Machine-learning estimates for materials that may not exist (not simulated directly).

With ML-r2SCAN with HSE06 band edges, we obtain for Al replacing Si in tribarium silicate (I4/mcm) (remark: further charges may be stable) an ε(1+/0) − E$_{v}$ of 0.1 eV.
With ML-r2SCAN, we obtain for MnCoIrGa (F-43m) a ħω_p of 3.6 eV.
With ML-r2SCAN, we obtain for a crystalline NiRh gate electrode on amorphous HfO$_{2}$ (remark: a learned potential made the glass; this method failed a lab check) a gate electrode EWF of 4.8 eV.
Calculations on the 1L GaTe/Bi(0001) interface with ML-r2SCAN+rVV10 yield an ideal work of separation (unrelaxed) of 0.2 J/m2.
Calculations on the 1L PtS$_{2}$/TaSe$_{2}$ interface with ML-r2SCAN+rVV10 with HSE06 band edges (remark: this method failed a lab check) yield a Φ$_{Bn}$ of 1.3 eV.
With ML-r2SCAN, we obtain for Sc$_{2}$MgY (P4/mmm) an estimated bandgap energy of 0.0 eV.
With ML-r2SCAN with HSE06 band edges, we obtain for a Bi interstitial in Li$_{2}$Gd$_{4}$Bi$_{8}$O$_{19}$ (C2) (at the allowed chemical potentials that minimize its formation energy) (remark: further charges may be stable) a formation energy for E$_{F}$ in the middle of the band gap of 1.8 eV.
Calculations on Pm-3m BaNbO3(100) on P63/mmc Al5C3N(0001) with ML-r2SCAN+rVV10 (remark: this method failed a lab check) yield an ideal work of separation of 1.7 J/m2.